Values estimated by a neural network for real and hypothetical materials (not simulated directly)

## C10H12Bi2O5S (space group P21)
ML-HSE06 results
predicted bandgap: 3.92 eV

## Mg7Zr4As6 (space group Im-3m)
ML-HSE06 results
predicted bandgap: 0.00 eV

## Sr7VO16 (space group Cm)
ML-PBE0 results
predicted bandgap: 4.41 eV

## Cs2Ga6Te9As2 (space group P-62m)
ML-HSE06 results
predicted bandgap: 1.41 eV

## SrTe5PPt2 (space group P63mc)
ML-HSE06 results
predicted bandgap: 0.00 eV

## Mg5Sc2Ga5Bi3S20 (space group Cc)
ML-HSE06 results
predicted bandgap: 2.85 eV

## Sc2BeMgO5 (space group Pbam)
ML-HSE06 results
predicted bandgap: 5.45 eV

## Cu6La2Sr2Ba2O13 (space group P63mc)
ML-HSE06 results
predicted bandgap: 2.72 eV

## CrCaSb (space group P4/nmm)
ML-HSE06 results
predicted bandgap: 0.36 eV

## Cs4Ag2H6Pt (space group P-1)
ML-HSE06 results
predicted bandgap: 2.61 eV

## SnCaEu (space group Pnma)
ML-HSE06 results
predicted bandgap: 0.34 eV

## Np3NiTl2O12 (space group C2/m)
ML-HSE06 results
predicted bandgap: 2.66 eV

## Ti2CaBaN4 (space group R-3c)
ML-HSE06 results
predicted bandgap: 2.04 eV

## CdBaSiTe4 (space group P63)
ML-HSE06 results
predicted bandgap: 1.95 eV

## H2Si2O3 (space group R-3m)
ML-HSE06 results
predicted bandgap: 7.75 eV

## GeSnTe3 (space group C2)
ML-HSE06 results
predicted bandgap: 0.69 eV